Machine-learning estimates, not calculations

ZnSe (zinc selenide) [F-43m, No. 216], diffusion of Se-site Te via Se vacancies, zinc-blende, 2- charge state | ML-DFT (r2SCAN) | migration barrier 2.73 eV
ZrO<sub>2</sub> (zirconium dioxide) [P4<sub>2</sub>/nmc, No. 137], migration of the Sn interstitial, tetragonal, 4+ charge state | ML-predicted DFT (r2SCAN) | migration barrier 2.58 eV
ZnO [P63mc], Sr migration by the vacancy mechanism, wurtzite, on Zn's site, paired with a vacancy of Zn, charge -2 | estimated DFT (r2SCAN) | migration barrier 1.49 eV
BN [F-43m], Se migration by the interstitial mechanism, zinc-blende, charge 0 | ML-DFT (r2SCAN) | migration barrier 2.42 eV